# Estimates from a network trained on simulations for known or invented materials (not first-principles results)

When La7Mn2B2C2N7 (P42/mmc) is calculated with ML-r²SCAN, the estimated band gap is 0.00 eV.
When intermetallic GaZn₇ (Fm3̄m) is calculated with ML-r²SCAN, the shear modulus is 17.8 GPa.
When Immm Na2PtO2(001) on Fm-3m TaN(100) is calculated with ML-r²SCAN+rVV10 (remark: this method failed a lab check), the work of separation is 1.00 J/m².
When Ca₃V₃SnGeO₂ (Cmcm) is calculated with ML-LDA, the formation energy is -1.48 eV/atom.